{"formula": "Nb3Mn3GeSiB", "sg": "P-6", "xc": "ML-r2SCAN meta-GGA", "resistivity × MFP, worst axis [×10⁻¹⁶ Ω m²]": 38.5}
{"formula": "SrCu4N4", "sg": "I4/m", "xc": "ML-r2SCAN meta-GGA", "resistivity × MFP, worst axis [×10⁻¹⁶ Ω m²]": 40.4}
{"formula": "Ca2Fe3Ni", "sg": "R-3m", "xc": "ML-r2SCAN meta-GGA", "resistivity × MFP, worst axis [×10⁻¹⁶ Ω m²]": 19.5}
{"formula": "UAgGe", "sg": "Pnma", "xc": "ML-r2SCAN meta-GGA", "resistivity × MFP, worst axis [×10⁻¹⁶ Ω m²]": 97}
{"formula": "In2RhGe", "sg": "P21/m", "xc": "ML-r2SCAN meta-GGA", "resistivity × MFP, worst axis [×10⁻¹⁶ Ω m²]": 22.9}
{"formula": "C2CoZn3", "sg": "P6/mmm", "xc": "ML-r2SCAN meta-GGA", "resistivity × MFP, worst axis [×10⁻¹⁶ Ω m²]": 75}
{"formula": "Al11SiNiPd14", "sg": "P63/mcm", "xc": "ML-r2SCAN meta-GGA", "resistivity × MFP, worst axis [×10⁻¹⁶ Ω m²]": 21.4}
{"formula": "La2BiNF", "sg": "I-4m2", "xc": "ML-r2SCAN meta-GGA", "resistivity × MFP, worst axis [×10⁻¹⁶ Ω m²]": 406}
{"formula": "Bi4TePt3Se", "sg": "P-4", "xc": "ML-r2SCAN+rVV10", "resistivity × MFP, worst axis [×10⁻¹⁶ Ω m²]": 37.6}
{"formula": "Re3GeP", "sg": "I4/mcm", "xc": "ML-r2SCAN meta-GGA", "resistivity × MFP, worst axis [×10⁻¹⁶ Ω m²]": 20.6}
{"formula": "PrAg2Al2", "sg": "I4/mmm", "xc": "ML-r2SCAN meta-GGA", "resistivity × MFP, worst axis [×10⁻¹⁶ Ω m²]": 14.0}
{"formula": "Rh4Ga21", "sg": "Cmce", "xc": "ML-r2SCAN meta-GGA", "resistivity × MFP, worst axis [×10⁻¹⁶ Ω m²]": 45.4}
{"formula": "Ti5Co6Cu", "sg": "Immm", "xc": "ML-r2SCAN meta-GGA", "resistivity × MFP, worst axis [×10⁻¹⁶ Ω m²]": 26.8}
{"formula": "NiAl6", "sg": "Cmcm", "xc": "ML-r2SCAN meta-GGA", "resistivity × MFP, worst axis [×10⁻¹⁶ Ω m²]": 13.3}
{"formula": "Er2NiPtC", "sg": "P4/mmm", "xc": "ML-r2SCAN meta-GGA", "resistivity × MFP, worst axis [×10⁻¹⁶ Ω m²]": 20.4}
{"formula": "Zr2Si3Se", "sg": "Cmcm", "xc": "ML-r2SCAN meta-GGA", "resistivity × MFP, worst axis [×10⁻¹⁶ Ω m²]": 133}
{"formula": "Ta4Ga2SbGe5", "sg": "I-4m2", "xc": "ML-r2SCAN meta-GGA", "resistivity × MFP, worst axis [×10⁻¹⁶ Ω m²]": 45.7}
{"formula": "Y2Mg2InGa", "sg": "P-6m2", "xc": "ML-r2SCAN meta-GGA", "resistivity × MFP, worst axis [×10⁻¹⁶ Ω m²]": 29.1}
{"formula": "Mg8In2Ge", "sg": "C2/m", "xc": "ML-r2SCAN meta-GGA", "resistivity × MFP, worst axis [×10⁻¹⁶ Ω m²]": 15.9}
{"formula": "Mg2Al5InAg2Au", "sg": "Cmmm", "xc": "ML-r2SCAN meta-GGA", "resistivity × MFP, worst axis [×10⁻¹⁶ Ω m²]": 18.5}
{"formula": "PdPt2Cu", "sg": "P4/mmm", "xc": "ML-r2SCAN meta-GGA", "resistivity × MFP, worst axis [×10⁻¹⁶ Ω m²]": 7.2}
{"formula": "Ba8InSiAg2", "sg": "P3m1", "xc": "ML-r2SCAN meta-GGA", "resistivity × MFP, worst axis [×10⁻¹⁶ Ω m²]": 105}
{"formula": "Nb2Pt6GeGa", "sg": "C2/m", "xc": "ML-r2SCAN meta-GGA", "resistivity × MFP, worst axis [×10⁻¹⁶ Ω m²]": 39.4}
{"formula": "Zr2Co2Al", "sg": "Immm", "xc": "ML-r2SCAN meta-GGA", "resistivity × MFP, worst axis [×10⁻¹⁶ Ω m²]": 21.5}
{"formula": "Zr3Zn12Cu10Sn8Pd3", "sg": "Amm2", "xc": "ML-r2SCAN meta-GGA", "resistivity × MFP, worst axis [×10⁻¹⁶ Ω m²]": 38.4}
{"formula": "Si2Ni15SnP3", "sg": "P4/mmm", "xc": "ML-r2SCAN meta-GGA", "resistivity × MFP, worst axis [×10⁻¹⁶ Ω m²]": 36.8}
{"formula": "ScNi4P3", "sg": "P4/mmm", "xc": "ML-r2SCAN meta-GGA", "resistivity × MFP, worst axis [×10⁻¹⁶ Ω m²]": 11.1}
{"formula": "Zr2AlN", "sg": "R-3m", "xc": "ML-r2SCAN meta-GGA", "resistivity × MFP, worst axis [×10⁻¹⁶ Ω m²]": 18.5}
{"formula": "CuCoIn6", "sg": "P4/mmm", "xc": "ML-r2SCAN meta-GGA", "resistivity × MFP, worst axis [×10⁻¹⁶ Ω m²]": 17.2}
{"formula": "La3Hf2ZnPt3", "sg": "Imma", "xc": "ML-r2SCAN meta-GGA", "resistivity × MFP, worst axis [×10⁻¹⁶ Ω m²]": 29.2}
{"formula": "HfCuP2", "sg": "Cc", "xc": "ML-r2SCAN meta-GGA", "resistivity × MFP, worst axis [×10⁻¹⁶ Ω m²]": 36.1}
{"formula": "Y3Ir9Sn3As2", "sg": "P-62m", "xc": "ML-r2SCAN meta-GGA", "resistivity × MFP, worst axis [×10⁻¹⁶ Ω m²]": 52}